Neural-network predictions for materials that may not exist (not first-principles results)

ML-DFT-r2SCAN run on amorphous Si57Ga28Fe15 oxide (remark: a learned potential made the glass) finished: static dielectric constant = 5.9
ML-DFT-r2SCAN run on amorphous SiHfAlON (28.4 at.% Si, 6 at.% Hf, 1.1 at.% Al, 52.2 at.% O and 12.2 at.% N) (remark: a learned potential made the glass) finished: static dielectric constant = 6.4
ML-DFT-r2SCAN run on amorphous Hf74Si14Zr12 oxynitride with 43% N (remark: a learned potential made the glass) finished: static dielectric constant = 22
ML-DFT-r2SCAN run on amorphous hafnium silicon aluminum oxide (Si/(Hf+Si+Al) = 0.24, Al/(Hf+Si+Al) = 0.12) (remark: a learned potential made the glass) finished: static dielectric constant = 13
ML-DFT-r2SCAN run on amorphous Sr-Sb-Te-Se (24 at.% Sb, 24 at.% Te and 9 at.% Se, balance Sr) (remark: a learned potential made the glass) finished: static dielectric constant = 20
ML-DFT-r2SCAN run on amorphous B61Y26Al13 oxynitride with 20% N (remark: a learned potential made the glass) finished: static dielectric constant = 9
ML-DFT-r2SCAN run on amorphous In-Ga-Al-O (cation ratio In:Ga:Al = 49:32:19) (remark: a learned potential made the glass) finished: static dielectric constant = 13
ML-DFT-r2SCAN run on amorphous In18La12Sb7As63 (remark: a learned potential made the glass) finished: static dielectric constant = 24
ML-DFT-r2SCAN run on amorphous As-In-Nb (39 at.% In and 7 at.% Nb, balance As) (remark: a learned potential made the glass) finished: static dielectric constant = 23
ML-DFT-r2SCAN run on amorphous Se-S-Sb-As (29 at.% S, 26 at.% Sb and 12 at.% As, balance Se) (remark: a learned potential made the glass) finished: static dielectric constant = 19
ML-DFT-r2SCAN run on amorphous silicon zirconium aluminum oxide (Zr/(Si+Zr+Al) = 0.31, Al/(Si+Zr+Al) = 0.15) (remark: a learned potential made the glass) finished: static dielectric constant = 8
ML-DFT-r2SCAN run on amorphous Se-Te-In (41 at.% Te and 7 at.% In, balance Se) (remark: a learned potential made the glass) finished: static dielectric constant = 25